tetragonal germanium dioxide (100) on top of scheelite-type hafnium germanate (001) was studied in ML-r2SCAN+rVV10 (remark: this method failed a lab check), where its work of separation equals 1.2 J/m².

Within ML-r2SCAN, Ti$_{3}$Cu$_{2}$ (Cmcm) is found to have an ω$_{p}$ of 2.8 eV.

the interface between amorphous P$_{0.7}$La$_{0.3}$O$_{2.2}$ and ML molybdenum diselenide was studied in ML-r2SCAN with hybrid band edges (remark: a learned potential made the glass; this method failed a lab check), where its conduction band lineup (P$_{0.7}$La$_{0.3}$O$_{2.2}$ measured from MoSe$_{2}$) equals 3.0 eV.

Within ML-HSE06, Se3Au3BiAl3 (R3m) is found to have an estimated bandgap energy of 0.0 eV.

Dilute-limit As incorporation in Ag was studied in ML-r2SCAN, where its solution energy relative to the elemental solute equals 0.4 eV.

the amorphous hafnium oxide/Ni$_{3}$Ag interface was studied in ML-r2SCAN (remark: a learned potential made the glass; this method failed a lab check), where its effective work function equals 4.1 eV.

Within ML-r2SCAN, HfAgZn$_{4}$ (P4/mmm) is found to have an ω$_{p}$ of 5.6 eV.

K2Ni(CN)2 (P42/mnm) was studied in ML-r2SCAN+rVV10, where its formation enthalpy equals -0.2 eV/atom.

NiPd(110) (Pm$\bar{3}$m) was studied in ML-r2SCAN, where its S adsorption energy (r2SCAN) equals -2.0 eV.

Within ML-r2SCAN with hybrid band edges, the interface between amorphous Sn$_{0.5}$Sc$_{0.5}$O$_{1.5}$N$_{0.17}$ and gallium nitride (remark: a learned potential made the glass; this method failed a lab check) is found to have a conduction band lineup (Sn$_{0.5}$Sc$_{0.5}$O$_{1.5}$N$_{0.17}$ measured from GaN) of -0.1 eV.

Within ML-r2SCAN+U and HSE06, hexagonal DyFe7Rh8F48 (P-6c2, #188) is found to have an ion-clamped dielectric constant of 2.9.

Within ML-r2SCAN, Si$_{3}$BiAs$_{3}$PW$_{4}$ (Pm) is found to have an estimated bandgap energy of 0.0 eV.

Within ML-r2SCAN with hybrid band edges, amorphous Si0.9Hf0.1O2 on InAlAs2 (remark: a learned potential made the glass; this method failed a lab check) is found to have a conduction band lineup (Si$_{0.9}$Hf$_{0.1}$O$_{2}$ measured from InAlAs$_{2}$) of 3.4 eV.

Sc$_{2}$ZrCo (Pnma) was studied in ML-r2SCAN, where its formation enthalpy equals -0.1 eV/atom.

amorphous Al52Si30Sc18 oxynitride with 23% N was studied in ML-r2SCAN+rVV10 (remark: a learned potential made the glass), where its per-atom formation energy equals -2.8 eV/atom.

Within an ML model of a dielectric-dependent hybrid + SOC, the barium titanate/sodium antimonate interface (substrate: Y$_{0.5}$Bi$_{0.5}$ScO$_{3}$(001)) (remark: this method failed a lab check) is found to have a conduction band lineup (NaSbO$_{3}$ measured from BaTiO$_{3}$) of -1.1 eV.

Within ML-r2SCAN, cubic InScF6 (Fm-3m, #225) is found to have a hole mass of 3.2 m₀.

Within ML-r2SCAN+rVV10, C$_{20}$H$_{16}$Ru$_{2}$O$_{8}$ (P2$_{1}$) is found to have a CBM effective mass of 6 m₀.

SnTe2 (P-3m1) was studied in ML-r2SCAN, where its electron-phonon resistivity at 300 K equals 72 μΩ-cm.

Within ML-RPBE, the (211) surface of Hf3ZnN (Pm-3m) is found to have a ΔE$_{ads}$(CO) at the RPBE level of -2.8 eV.

Sr$_{3}$Gd$_{2}$O$_{6}$ (P4$_{2}$/ncm) was studied in ML-r2SCAN, where its estimated bandgap energy equals 3.2 eV.

Within ML-r2SCAN with HSE06 band edges, Fe on Ca's site in CaSiO3 (P21/c) (in the growth that favours it most) (remark: further charges may be stable) is found to have a defect formation enthalpy with the Fermi energy at midgap of 0.9 eV.

W$_{15}$Sn$_{2}$Bi$_{3}$ (P4/mmm) was studied in ML-r2SCAN+rVV10, where its ω$_{p}$ equals 3.6 eV.

Within ML-r2SCAN+rVV10, ML tin monoxide on a purple plague (111) electrode is found to have an unrelaxed work of separation W$_{sep}$ of 0.8 J/m².